Estimates for ideal, clean interfaces

TiRe(100) (Pm-3m) grown on V3Si(100) (Pm-3n)
functional: ML-predicted r2SCAN+rVV10
W_sep: 5.8 J/m^2